KGeH2 [#1], (013) surface plane, from the bulk band edges by ML-HSE06 => VBM depth below vacuum 4.07 eV
Ca6Te5O [C2/m], (131) surface, from the bulk band edges by ML-HSE06 => VBM depth below vacuum 4.73 eV
dicalcium silicate [#62], (110) surface plane, from the bulk band edges by ML-HSE06 => VBM depth below vacuum 6.93 eV
Mg4BiSbO [I4mm], (110) surface, from the bulk band edges by ML-r²SCAN+rVV10 => VBM depth below vacuum 3.75 eV
zinc oxalate [#2], (100) surface plane, from the bulk band edges by ML-HSE06 => VBM depth below vacuum 8.60 eV
barium copper sulfur fluoride [#129], (100) surface plane, from the bulk band edges by ML-r²SCAN => VBM depth below vacuum 3.14 eV
calcium aluminum phosphide (Ca3Al2P4) [#62], (001) surface plane, from the bulk band edges by ML-r²SCAN+rVV10 => VBM depth below vacuum 4.07 eV
calcium aluminum nitride (Ca3AlN3) [#176], (12-30) surface plane, from the bulk band edges by ML-HSE06 => VBM depth below vacuum 3.57 eV
ZnTiOF4 [#57], (001) surface plane, from the bulk band edges by ML-r²SCAN => VBM depth below vacuum 8.47 eV
(SF3)(BF4) [P3], (0001) surface, from the bulk band edges by ML-r²SCAN+rVV10 => VBM depth below vacuum 9.03 eV
Li3SrP2 [C2/m], (10-1) surface, from the bulk band edges by ML-r²SCAN => VBM depth below vacuum 3.14 eV
Fe3O2F4 [#6], (100) surface plane, from the bulk band edges by ML-HSE06 => VBM depth below vacuum 6.88 eV
calcium chromium sulfide (CaCr2S4) [#62], (210) surface plane, from the bulk band edges by ML-HSE06 => VBM depth below vacuum 6.10 eV
PbSi2O6 [#15], (101) surface plane, from the bulk band edges by ML-HSE06 => VBM depth below vacuum 8.98 eV
scandium indium sulfide (ScIn3S6) [#11], (101) surface plane, from the bulk band edges by ML-r²SCAN+rVV10 => VBM depth below vacuum 6.52 eV
GeTa2O6 [#1], (20-3) surface plane, from the bulk band edges by ML-r²SCAN => VBM depth below vacuum 6.85 eV